Machine-learning estimates, not calculations

interface between In (101) and Si-terminated A15-type V3Si (111) | ML-estimated r2SCAN+rVV10 (remark: this method has passed no lab check, and failed one on pairs that react) | work of separation: 2.2 J/m²
TaN (10-10) [P-62m] on FeAs2 (001) | ML-estimated r2SCAN+rVV10 (remark: this method failed a lab check: work of separation) | work of separation: 3.46 J/m²